Estimated by a model fitted to DFT

With ML-estimated HSE06, we obtain for the magnesium–selenium complex (MgSi–SeC) in 4H-silicon carbide a binding energy (positive if they attract) (Mg_Si(0) + Se_C(+2) → Mg_Si–Se_C(+2)) of 1.23 eV.
Calculations on Mg on Hf's site next to interstitial O in HfO2 (space group Pca21) with ML-HSE06 yield a binding energy (positive if they attract) (between neutral defects) of 1.59 eV.
Calculations on the arsenic–boron complex (AsN–BAl) in aluminum nitride (AlN) with estimated HSE06 (remark: shallow levels aren't counted) yield a transition level above valence band (+4/+3) of 0.28 eV.
With ML-estimated HSE06, we obtain for Pt on Si's site next to interstitial Fe in diamond cubic Si (space group Fd-3m) a binding energy (positive if they attract) (Pt_Si(0) + Fe_i(0) → Pt_Si–Fe_i(0)) of 0.99 eV.
With estimated HSE06, we obtain for O on Al's site next to interstitial Na in α-Al2O3 (space group R-3c) (remark: shallow levels aren't counted) a transition level above valence band (+1/0) of 3.27 eV.
With ML-estimated HSE06, we obtain for the sodium–fluorine complex (Na_Zn–F_i) in zinc-blende ZnS (space group F-43m, #216) a binding energy (positive if they attract) (Na_Zn(-1) + F_i(0) → Na_Zn–F_i(-1)) of 0.59 eV.
With ML-estimated HSE06, we obtain for interstitial Cr next to interstitial H in zinc-blende GaAs (space group F-43m) (remark: shallow levels aren't counted) a transition level above valence band (+1/0) of 0.68 eV.